{"formula": "rock salt-type CaO(110) with a Na(110) overlayer", "xc": "ML-r2SCAN+rVV10 with HSE06 band edges", "n-type Schottky barrier height [eV]": 1.45}
{"formula": "NiAl(110) on PbF2(110) (fluorite structure)", "xc": "ML-r2SCAN+rVV10 with HSE06 band edges", "n-type Schottky barrier height [eV]": 2.05}
{"formula": "SiO2(0001) (quartz type) with a La(001) overlayer", "xc": "ML-r2SCAN+rVV10 with HSE06 band edges", "n-type Schottky barrier height [eV]": 1.00}
{"formula": "CuPd(110) on LaGaO3(120) (orthorhombic perovskite structure)", "xc": "ML-r2SCAN+rVV10 with HSE06 band edges", "n-type Schottky barrier height [eV]": 2.79}
{"formula": "wurtzite-type AlN(11−20) with a Rh(001) overlayer", "xc": "ML-r2SCAN+rVV10 with HSE06 band edges", "n-type Schottky barrier height [eV]": 3.32}
{"formula": "cubic perovskite-type KMgF3(110) with a Rh(001) overlayer", "xc": "ML-r2SCAN+rVV10 with HSE06 band edges", "n-type Schottky barrier height [eV]": 3.84}
{"formula": "Cr(110) on Hf-ended SrHfO3(101) (orthorhombic perovskite structure)", "xc": "ML-r2SCAN+rVV10 with HSE06 band edges", "n-type Schottky barrier height [eV]": 2.03}
{"formula": "zircon-type YPO4(100) with a Re(0001) overlayer", "xc": "ML-r2SCAN+rVV10 with HSE06 band edges", "n-type Schottky barrier height [eV]": 3.59}